Machine-learning estimates for real and hypothetical materials (not simulated directly)

Crystal & Symmetry & Theory & Interband contribution to ε2 at 0.5 eV \\
\hline
Sn8Ag2Zn15Y12 & R-3m, No. 166 & ML-DFT-r2SCAN & 46 \\
Mg5Au4Ga4 & I4/m & ML-DFT-r2SCAN & 151 \\
ZnPt6Cu2 & P42/mnm, No. 136 & ML-DFT-r2SCAN & 132 \\
Ga3Os2Mg2 & C2/m, No. 12 & ML-DFT-r2SCAN & 42.4 \\
Sr9Ca6Co3B2Rh7 & C2/m & ML-DFT-r2SCAN & 43.5 \\
Pt2Ti5B8 & Immm, No. 71 & ML-DFT-r2SCAN & 60 \\
Rh6HfGe4 & P-31m, No. 162 & ML-DFT-r2SCAN & 39.9 \\
Hf2AuGa & P-3m1 & ML-DFT-r2SCAN & 55 \\
Pr16Y2ScInGa4 & P2/c & ML-DFT-r2SCAN & 83 \\
Y2SiS & R-3m, No. 166 & ML-DFT-r2SCAN & 14.2 \\
Al16Pd7Gd6 & Fm-3m, No. 225 & ML-DFT-r2SCAN & 63 \\
Bi2PdRh & Pm, No. 6 & ML-DFT-r2SCAN & 69 \\